{"compound": "rhombohedral Sr₃SnGa₂Ta₂O₁₂", "space_group": "No. 148", "system": "neutral O monovacancy (V_O), under oxygen-rich conditions", "method": "ML-r2SCAN", "formation energy [eV]": 5.47}